Formula	Symmetry	Case	Method	Result
NpK$_2$O$_4$	No. 122	at 300 K	ML-r2SCAN+U	isotopically pure lattice thermal conductivity 2.1 W/(m K)
AlNB$_2$O$_6$	No. 15	at 300 K	ML-r2SCAN+U	isotopically pure lattice thermal conductivity 20 W/(m K)
Ag$_3$NSO$_3$	No. 161	-	ML-DFT-r2SCAN	mean lattice thermal conductivity with one isotope of each element at 300 K by the Boltzmann equation in r2SCAN 0.8 W/(m K)
Lu$_2$YBO$_6$	No. 22	at 300 K	ML-DFT-r2SCAN	isotopically pure lattice thermal conductivity 5 W/(m K)
ZnNa$_2$O$_2$	No. 164	-	ML-DFT-r2SCAN	mean lattice thermal conductivity with one isotope of each element at 300 K by the Boltzmann equation in r2SCAN 4 W/(m K)
Be$_{37}$Si$_5$P$_{26}$	No. 21	-	ML-DFT-r2SCAN	mean lattice thermal conductivity with one isotope of each element at 300 K by the Boltzmann equation in r2SCAN 14 W/(m K)
Hg4MnGa2Te8	I-4m2	-	ML-DFT-r2SCAN	mean lattice thermal conductivity with one isotope of each element at 300 K by the Boltzmann equation in r2SCAN 0.7 W/(m K)
Sc2Al2GeO8	C2/m	-	ML-DFT-r2SCAN	mean lattice thermal conductivity with one isotope of each element at 300 K by the Boltzmann equation in r2SCAN 17 W/(m K)
Mg6Re2Se7S3	R3c	temperature: 300 K	ML-r2SCAN+rVV10	isotopically pure lattice thermal conductivity 4 W/(m K)
calcium metaborate	No. 14	at 300 K	ML-DFT-r2SCAN	isotopically pure lattice thermal conductivity 7 W/(m K)
ordered BaTe$_{0.25}$Se$_{0.25}$S$_{0.5}$	No. 2	at 300 K	ML-r2SCAN+rVV10	isotopically pure lattice thermal conductivity 3.1 W/(m K)
BaLaAgSe2Te	Cmcm	at 300 K	ML-r2SCAN+rVV10	isotopically pure lattice thermal conductivity 1.6 W/(m K)